Ba2Ni4AlGe3 (C2221) | ML-r²SCAN | dip reflectivity R<sub>dip</sub> 34.3 %
Hf<sub>3</sub>SnTe<sub>2</sub> (Immm) | ML-r²SCAN+rVV10 | dip reflectivity R<sub>dip</sub> 37.9 %
HfAuCr<sub>4</sub> (Cmcm) | ML-r²SCAN | dip reflectivity R<sub>dip</sub> 50.1 %
YScSnPd (R-3m) | ML-r²SCAN | dip reflectivity R<sub>dip</sub> 40.0 %